Rough figures, taken from calculations and perturbed at random

With approximate DFT-HSE06, we obtain for a defect pair of F replacing O and Sn replacing Ga in monoclinic gallium oxide a binding energy (positive if they attract) (between neutral defects) of -0.19 eV.

With approximate DFT-HSE06, we obtain for a defect pair of Sr replacing La and an O-site vacancy in rhombohedral lanthanum aluminate (No. 167) a binding energy (positive if they attract) (Sr_La(-1) + v_O(+2) → Sr_La–v_O(+1)) of 0.59 eV.

Calculations on a defect pair of B on the N site and Be replacing B in hexagonal boron nitride with approximate DFT-HSE06 (remark: B_N–Be_B(+3) may not be converged; B_N(+1) may not be converged) yield a binding energy (positive if they attract) (B_N(+1) + Be_B(0) + 2 h⁺ → B_N–Be_B(+3)) of 5.59 eV.

Calculations on a defect pair of Ca replacing Ga and Si replacing Ga in gallium nitride (GaN) with approximate DFT-HSE06 yield a binding energy (positive if they attract) (Ca_Ga(-1) + Si_Ga(+1) → Ca_Ga–Si_Ga(0)) of 0.48 eV.

Calculations on a defect pair of substitutional As and substitutional Ga in germanium (Ge) with approximate DFT-HSE06 yield a binding energy (positive if they attract) (between neutral defects) of 1.73 eV.

Calculations on a defect pair of N replacing O and an O-site vacancy in alpha-alumina with approximate DFT-HSE06 yield a binding energy (positive if they attract) (N_O(-1) + v_O(+1) → N_O–v_O(0)) of 0.67 eV.

With approximate DFT-HSE06, we obtain for As-vacancy-assisted migration of As-site Sb in aluminum arsenide (AlAs) (1+ charge state) (remark: The lowest form's or the saddle's largest moves, in the smaller cell and then in HSE06, add up to over 0.8 Å, so HSE06's value is less sure) a migration barrier (in all three dimensions) of 2.75 eV.

With approximate DFT-HSE06, we obtain for a defect pair of La replacing Ca and a Ca-site vacancy in fluorite calcium fluoride (remark: the host may rearrange around La_Ca–v_Ca(+2); a lower state of La_Ca–v_Ca(+2) may be missing; the host may rearrange around v_Ca(+1); a lower state of v_Ca(+1) may be missing) a binding energy (positive if they attract) (La_Ca(+1) + v_Ca(+1) → La_Ca–v_Ca(+2)) of 0.28 eV.

Calculations on a defect pair of Hf replacing Si and O replacing N in beta-silicon nitride with approximate DFT-HSE06 (remark: the host may rearrange around O_N(0)) yield a binding energy (positive if they attract) (between neutral defects) of 0.88 eV.

Calculations on a defect pair of Nb replacing Hf and Y replacing Hf in monoclinic hafnium oxide (No. 14) with approximate DFT-HSE06 yield a binding energy (positive if they attract) (Nb_Hf(-1) + Y_Hf(-1) → Nb_Hf–Y_Hf(-2)) of 0.26 eV.

With approximate DFT-HSE06, we obtain for a defect pair of Mg replacing In and an In-site vacancy in cubic indium oxide (remark: Mg_In–v_In(-4) may not be converged) a binding energy (positive if they attract) (Mg_In(-1) + v_In(-3) → Mg_In–v_In(-4)) of -1.13 eV.

Calculations on N vacancy in wurtzite AlN (P63mc) with approximate DFT-HSE06 yield a transition level above valence band (+1/0) of 4.63 eV.

Calculations on C on Si's site next to Mg on Si's site in α-quartz SiO2 (P3221) with approximate DFT-HSE06 (remark: C_Si–Mg_Si(+2) can rearrange into a lower defect; the host may rearrange around C_Si–Mg_Si(+2); C_Si–Mg_Si can rearrange into a lower defect; the host may rearrange around Mg_Si(+1); a lower state of Mg_Si(+1) may be missing) yield a binding energy (positive if they attract) (Fermi level at the valence band's top) of 1.32 eV.

With approximate DFT-HSE06, we obtain for a defect pair of substitutional As and substitutional Sn in cubic diamond (carbon) (remark: As_C–Sn_C(+1) may not be converged) a binding energy (positive if they attract) (As_C(+1) + Sn_C(0) → As_C–Sn_C(+1)) of -2.97 eV.

Calculations on Si migration by the interstitial mechanism in GaAs (F-43m) (zinc-blende, charge 0) with approximate DFT-r2SCAN yield a migration barrier (in all three dimensions) of 1.13 eV.

Calculations on a defect pair of B replacing Si and a F interstitial defect in zincblende Si₀.₅Ge₀.₅ (an ordered alloy) with approximate DFT-HSE06 (remark: B_Si–F_i(0) can rearrange into a lower defect; B_Si–F_i can rearrange into a lower defect; B_Si(-1) can rearrange into a lower defect; F_i(+1) can rearrange into a lower defect; F_i can rearrange into a lower defect) yield a binding energy (positive if they attract) (B_Si(-1) + F_i(+1) → B_Si–F_i(0)) of 0.59 eV.

With approximate DFT-HSE06, we obtain for a defect pair of Al replacing Si and a Si-site vacancy in 3C-silicon carbide (No. 216) (remark: Al_Si–v_Si(0) can rearrange into a lower defect; Al_Si–v_Si can rearrange into a lower defect; Al_Si(0) may not be converged; v_Si can rearrange into a lower defect) a binding energy (positive if they attract) (between neutral defects) of 0.43 eV.

With approximate DFT-HSE06, we obtain for a defect pair of Mg replacing Zr and an O-site vacancy in monoclinic zirconia (No. 14) a binding energy (positive if they attract) (Mg_Zr(-2) + v_O(+2) → Mg_Zr–v_O(0)) of 1.64 eV.

With approximate DFT-HSE06, we obtain for O-vacancy-assisted migration of O-site N in zircon-type hafnium silicate (1- charge state) (remark: At the highest saddle the closed shell isn't the lowest electronic state) a migration barrier (along [0 1 0]) of 4.74 eV.

Calculations on a defect pair of Al replacing Ge and Al replacing Ge in hexagonal germanium dioxide with approximate DFT-HSE06 (remark: the host may rearrange around Al_Ge–Al_Ge(+1); a lower state of Al_Ge–Al_Ge(+1) may be missing) yield a binding energy (positive if they attract) (Al_Ge(0) + Al_Ge(+1) → Al_Ge–Al_Ge(+1)) of 1.24 eV.

With approximate DFT-HSE06, we obtain for a defect pair of Sn replacing In and Sn replacing In in monoclinic IGZO (InGaZnO₄) (No. 10) (an ordered alloy) a binding energy (positive if they attract) (between neutral defects) of -0.67 eV.

With approximate DFT-HSE06, we obtain for B on Si's site next to interstitial Fe in diamond cubic Si (Fd-3m) a binding energy (positive if they attract) (between neutral defects) of 1.22 eV.

With approximate DFT-HSE06, we obtain for a defect pair of C replacing N and N on the O site in sinoite (disilicon dinitride oxide) a binding energy (positive if they attract) (between neutral defects) of -0.09 eV.

With approximate DFT-r2SCAN, we obtain for O-vacancy-assisted migration of O-site F in wurtzite beryllium oxide (1+ charge state) (remark: At the highest saddle the closed shell isn't the lowest electronic state) a migration barrier (within the (0 0 1) plane) of 4.98 eV.